crystal & symmetry & case & functional & E_vac − EF [eV] \\
\hline
CuNiP & P4/nmm & (001)-oriented surface & ML-r2SCAN & 4.60 \\
Pt₃Pd₅Sn₃La & P6₃/mcm & (11-22)-oriented surface & ML-LDA & 4.53 \\
Ba9Ca8Pd11Au5 & R3m & (0001) surface & ML-PBEsol & 2.35 \\
Nb₂HfB₂ & R-3m & (01-15)-oriented surface & ML-r2SCAN & 4.20 \\
Al₄ZnAg & C2/m & (10-1)-oriented surface & ML-r2SCAN & 4.18 \\
C14 Ir₂Mg & - & (10-13)-oriented surface & ML-r2SCAN & 4.43 \\
ordered VGe₁.₅Si₀.₅ & P3₁12 & (2-1-12)-oriented surface & ML-r2SCAN & 4.36 \\
Ir₂₁MoO₆ & P4₂/mnm & (001)-oriented surface & ML-r2SCAN & 5.75 \\
Al₉Re₂Si₃Ir & Pmm2 & (021)-oriented surface & ML-r2SCAN & 4.36 \\
Ag₂Fe₇Dy₃ & R-3m & (0001)-oriented surface & ML-r2SCAN & 3.17 \\
Fr₂SbBrCl₅ & I4₁/amd & (100)-oriented surface & ML-r2SCAN & 5.43 \\
Hf₉Si₁₄Ir₉Au & P4/nmm & (101)-oriented surface & ML-r2SCAN & 4.42 \\
Au₃BaLi₂ & Cmcm & (110)-oriented surface & ML-PBEsol & 3.06 \\
Mn4Ge3 & Pnma & (102) surface & ML-r2SCAN & 4.44 \\
YAsSe & Immm & (112)-oriented surface & ML-r2SCAN+D4 & 4.32 \\
ScLa & Pm-3m & (110)-oriented surface & ML-r2SCAN & 3.16 \\